Predictions of a model fitted to DFT for real and hypothetical materials (not simulated directly):

With ML-DFT-r2SCAN, we obtain for intermetallic Ca2Ga2Cu11Au11 in #139 a predicted band-gap energy (incl. SOC) of 0.00 eV.